These calculated values have been blurred a little, so none is exact

approximate HSE06 run on CaF2 (Fm-3m), La on Ca's site next to a vacancy of F (remark: the host may rearrange around La_Ca(-1)) finished: binding energy (positive if they attract) (La_Ca(-1) + v_F(-1) → La_Ca–v_F(-2)) = -0.44 eV
approximate HSE06 run on 2H-aluminum nitride, magnesium incorporated on the aluminum sublattice adjacent to calcium incorporated on the aluminum sublattice finished: binding energy (positive if they attract) (between neutral defects) = 0.51 eV
approximate HSE06 run on monoclinic hafnium oxide (P2_1/c, monoclinic), vacancy on the oxygen sublattice adjacent to barium incorporated on the hafnium sublattice (remark: the host may rearrange around Ba_Hf(0)) finished: binding energy (positive if they attract) (between neutral defects) = 7.04 eV
approximate HSE06 run on monoclinic gallium oxide, zinc incorporated on the gallium sublattice adjacent to zinc incorporated on the gallium sublattice finished: binding energy (positive if they attract) (between neutral defects) = 0.56 eV